# Properties predicted by machine learning for possibly hypothetical materials

According to ML-DFT-HSE06, orthorhombic bismuth tungsten oxide (Bi2WO6) (Aea2, #41) has an ε(0) of 48.
At the ML-r2SCANh level, monoclinic platinum iridium oxide (Pt3IrO8) (P2/m, #10) shows an ε(0) of 13.
At the ML-r2SCAN and r2SCAN+rVV10 level, Sc2Se2S (R-3m) shows an ε(0) of 19.
According to ML-r2SCAN and r2SCAN+rVV10, orthorhombic samarium beryllium scandium sulfide (SmBe2ScS5) (Cmc2_1, #36) has an ε(0) of 15.
According to ML-r2SCAN and r2SCAN+rVV10, tetragonal potassium copper bromide (K2CuBr5) (I4mm, #107) has an ε(0) of 14.
According to ML-r2SCAN and r2SCAN+rVV10, SiOF2 (Pca21) has an ε(0) of 3.6.
According to ML-r2SCAN+U and HSE06, rhombohedral niobium vanadium molybdenum oxide (NbV2MoO6) (R3, #146) has an ε(0) of 17.
At the ML-DFT-r2SCAN level, MgNiSiO4 (Pnma) shows an ε(0) of 7.
At the ML-r2SCANh level, tetragonal terbium lithium sulfide (TbLiS2) (P-42_1m, #113) shows an ε(0) of 15.
At the ML-DFT-r2SCAN level, monoclinic C5H2N2O6U (P2_1/c, #14) shows an ε(0) of 6.1.
At the ML-DFT-r2SCAN level, Li7SbO6 (R3) shows an ε(0) of 10.
At the ML-r2SCAN+U and HSE06 level, triclinic MgMn2(PO4)2 (P-1, #2) shows an ε(0) of 7.
At the ML-DFT-HSE06 level, rhombohedral ZnAlAsTe (R3m, #160) shows an ε(0) of 10.
At the ML-DFT-HSE06 level, monoclinic LaGdCuTiO6 (P2_1, #4) shows an ε(0) of 38.
At the ML-r2SCAN+rVV10 level, orthorhombic lutetium gadolinium oxide (LuGdO3) (Pnma, #62) shows an ε(0) of 30.
According to ML-DFT-r2SCAN, monoclinic C8H8Cl2CuN4O8 (C2/c, #15) has an ε(0) of 5.0.
According to ML-r2SCAN, with HSE06's ε∞, HgV2O6 (P42/mbc) has an ε(0) of 25.
According to ML-r2SCAN and HSE06, triclinic lanthanum cobalt oxide (LaCoO3) (P-1, #2) has an ε(0) of 29.
At the ML-r2SCAN and r2SCAN+rVV10 level, orthorhombic ordered BaTe0.25Se0.75 (Pmmm, #47) shows an ε(0) of 12.
At the ML-DFT-r2SCAN level, orthorhombic sodium platinum sulfide (Na2PtS2) (Cmc2_1, #36) shows an ε(0) of 10.
At the ML-DFT-r2SCAN level, Ca3O(CO4) (I4/mcm) shows an ε(0) of 15.
At the ML-DFT-r2SCAN level, Cs4K8Ti3O12 (R-3) shows an ε(0) of 9.
According to ML-r2SCAN and r2SCAN+rVV10, monoclinic vanadium oxide (V2O5) (P2_1/m, #11) has an ε(0) of 31.
According to ML-r2SCAN+U and HSE06, orthorhombic tantalum niobium platinum oxide (Ta4Nb2Pt3O18) (Cmcm, #63) has an ε(0) of 34.
At the ML-DFT-HSE06 level, Ba9Sr3Ga8O24 (Pmm2) shows an ε(0) of 18.
At the ML-DFT-r2SCAN level, orthorhombic lanthanum rhodium selenide (LaRhSe3) (Pnma, #62) shows an ε(0) of 25.
At the ML-r2SCAN0 level, tetragonal ordered Mg0.5Cd0.5O (I4_1/amd, #141) shows an ε(0) of 15.
According to ML-DFT-r2SCAN, tetragonal titanium zinc cadmium oxide (Ti2ZnCdO6) (P-4m2, #115) has an ε(0) of 63.
At the ML-r2SCAN and r2SCAN+rVV10 level, orthorhombic indium gallium sulfide (In2Ga4S9) (Pbcn, #60) shows an ε(0) of 11.
According to ML-DFT-r2SCAN, Ca3MgPtO6 (R-3c) has an ε(0) of 13.
At the ML-PBEsol+U level, tetragonal Rb6Zn2ZrO2F10 (I4/mmm, #139) shows an ε(0) of 11.
At the ML-DFT-r2SCAN level, orthorhombic barium magnesium hafnium sulfide (Ba2MgHfS5) (Cmc2_1, #36) shows an ε(0) of 23.